Approximate values from a learned model for known or invented materials (not calculations)

ML-r²SCAN+rVV10 predicts that Fm-3m TiN(100) on I4/mmm TaNi2(001) (remark: this method failed a lab check) has a work of separation (WoS) of 3.0 J/m2.
ML-r²SCAN+rVV10 predicts that Be2Mo6NO16F11 (Cmc21) has a shear elastic modulus of 16 GPa.
ML-r²SCAN+rVV10 with HSE06 band edges gives Pm-3m ErMg (110) deposited on F-43m GaP (110) (remark: this method failed a lab check; 4f levels left out) a Schottky barrier height for electrons of 1.0 eV.
ML-r²SCAN+rVV10 with HSE06 band edges predicts that Pna21 CdP2(100) on Pnma GdGaO3(110) (remark: 4f levels left out) has a valence band offset ΔEv (positive if lower in GdGaO3) of 2.9 eV.
ML-r²SCAN+rVV10 predicts that amorphous Y–Zr–Al–Nb–O (17.9 at.% Y, 9.7 at.% Zr, 7.8 at.% Al, 1.9 at.% Nb and 62.7 at.% O) (remark: a learned potential made the glass) has an E_form of -3.6 eV per atom.
ML-HSE06 + spin-orbit coupling gives the interface of Hg0.125Cd0.875S0.6875Se0.25Te0.0625 with ZnSTe (37.5% Te), (001) orientation, at the in-plane lattice constant of GaAs (remark: this method failed a lab check) a conduction band offset ΔEc (positive if lower in Hg0.125Cd0.875S0.6875Se0.25Te0.0625) of 1.2 eV.
ML-HSE06 hybrid DFT gives amorphous La54Si38Ta8 oxynitride with 14% N (remark: a learned potential made the glass) an estimated gap with tail states of 4.6 eV.
ML-r²SCAN with hybrid band edges gives a-La0.5Zr0.5O1.5N0.17 deposited on GaN (remark: a learned potential made the glass; this method failed a lab check) a conduction band offset ΔEc (positive if lower in GaN) of 1.5 eV.
ML-HSEsol gives CaIr2C2 (P-3m1, no. 164) an E_f of -0.1 eV per atom.
ML-HSE06 + spin-orbit coupling gives Zn0.3125Cd0.6875Se/In0.5Ga0.5As0.75P0.25 on GaAs(001) (remark: this method failed a lab check) a conduction band offset ΔEc (positive if lower in Zn0.3125Cd0.6875Se) of 0.2 eV.
ML-r2SCAN meta-GGA predicts that AlIn2AtI6 (Cc, no. 9) has a shear elastic modulus of 3.6 GPa.
ML-r2SCAN meta-GGA predicts that Sb2B8O15(100) surface (P-1, no. 2) (from the bulk band edges) has an ionization potential (IP) of 7.3 eV.
ML-r2SCAN meta-GGA gives Ti2Co2Sn (Cmmm, no. 65) a Drude plasma frequency of 3.2 eV.
ML-r²SCAN+rVV10 on a learned potential's paths gives lutetium interstitial migration in LuGa3Sb4 (P-43m, no. 215) (ion charge: 3, path: the easiest) a migration energy of 1.1 eV.
ML-r²SCAN with HSE06's shift predicts that amorphous Sn34Si7Te15Se44 (remark: a learned potential made the glass; this method failed a lab check) has an estimated E_Tauc of 0.9 eV.
ML-r²SCAN+U predicts that Sr3CuTa2O9 (C2/m, no. 12) has an E_f of -3.1 eV per atom.